Neural-network predictions for materials that may not exist:

compound & space group & case & method & result \\
\hline
ScPd₂ & No. 71 & (110) slab & ML-r2SCAN & specific surface energy 1.37 J/m2 \\
Zr₅Pd₂Pt₃Al₃Sb₂ & No. 5 & neutral Al-site vacancy, Al-rich & ML-r2SCAN & energy of formation 3.33 eV \\
Ca₄ZrTi₃O₁₂ & No. 156 & - & ML-evGW0 & estimated energy gap 4.75 eV \\
InAlF4 & C2/c & (100) surface & ML-r2SCAN & IP 5.33 eV \\